Properties predicted by machine learning for materials that may not exist.

ML-r²SCAN run on monoclinic As₆Ge₃Si₂Sn in #10, (001) surface plane finished: E_vac − E_VBM = 5.31 eV
ML-r²SCAN run on EuAl2S4 in Fddd, (102) surface finished: E_vac − E_VBM = 3.73 eV
ML-r²SCAN run on LaEu6BiO12 in P21/c, (100) surface finished: E_vac − E_VBM = 4.20 eV
ML-r²SCAN run on orthorhombic Al₃Bi₂In₃S₁₂ in #20, (110) surface plane finished: E_vac − E_VBM = 6.26 eV